ML-r2SCAN+rVV10 gives AgCd2BiTe4 (Pmn21) a valence-band hole effective mass of 0.73 mₑ. ML-r²SCAN gives RaLiInRhF$_{8}$ (P312) a valence-band hole effective mass of 29.0 mₑ. ML-r²SCAN predicts that Na$_{2}$DyCrO$_{4}$(AsO$_{4}$) (C2/m) has a valence-band hole effective mass of 9.4 mₑ. ML-r2SCAN+U gives MgV$_{2}$O$_{6}$ (P$\bar{3}$1m) a valence-band hole effective mass of 2.05 mₑ.